Surrogate-model predictions for materials that may not exist.

ML-r2SCAN+rVV10 run on Rh2Se3 (Immm) finished: estimated band-gap energy = 0.00 eV
ML-r2SCAN+rVV10 run on CoAl(110) on La2SiO5(100) (X1 oxyorthosilicate structure) (remark: this method failed a lab check) finished: W_sep = 1.06 J m-2
ML-r2SCAN run on NiSnGe7Au7(001) surface (Pmmn) finished: surface energy per unit area = 0.61 J m-2
an ML model of the study of adsorption in HSE06+D4 (starting from r2SCAN's structures) run on EuMg8B5Os4Pt4(121) surface (Ibam) finished: HSE06-D4 E_ad of H = -1.13 eV
ML-r2SCAN+rVV10 with HSE06 band edges run on trigonal PtSe2(0001)/SiC(110) [F-43m] stack (remark: this method failed a lab check) finished: φ_Bn = 0.60 eV
ML-r2SCAN+rVV10 run on In12Bi3Sb (P4/mmm), neutral vacant Sb site (Va_Sb), Sb-rich finished: energy of formation = 0.44 eV
ML-r2SCANh run on NaCuO3 (P2_1/c) (remark: without LO-TO splitting) finished: maximum zone-center phonon frequency (no LO-TO splitting) = 930 cm⁻¹
ML-DD-RSH-CAM run on In3AsSe6 (P-1), Fe substituting for In (Fe_In) (remark: further charges may be stable) finished: (+1/0) defect level above the top of the valence band = 0.01 eV
an ML model of a dielectric-dependent hybrid + spin-orbit coupling run on β-Al1.5In0.25Ga0.25O3/β-AlGaO3 on β-Al0.75In0.5Ga0.75O3(010) (remark: this method failed a lab check) finished: conduction band offset ΔE_c (positive if lower in β-Al1.5In0.25Ga0.25O3) = 0.08 eV
ML-r2SCAN+rVV10 run on Fm-3m PbS(110) on I-42d AgAlSe2(101) (remark: this method failed a lab check) finished: W_sep = 0.65 J m-2
ML-r2SCAN run on Cu2(VO4)F (C2/c), neutral vacant vanadium site (Va_V), V-rich finished: energy of formation = 11.83 eV
ML-r2SCAN+rVV10 run on AlSbSe3 (R3m) finished: estimated band-gap energy = 0.96 eV
ML-r2SCAN+rVV10 with HSE06 band edges run on In(101)/YVO4(100) stack finished: φ_Bn = 0.22 eV
ML-r2SCAN run on Ag2Zn8Si (Imm2) finished: plasma frequency ω_p = 5.87 eV
ML-r2SCAN+U and HSE06 run on CaMn2(As2O7)2 (C2/m) finished: high-frequency relative permittivity = 3.32
ML-HSE06 run on KCaVS4 (P21/m) finished: estimated band-gap energy = 2.35 eV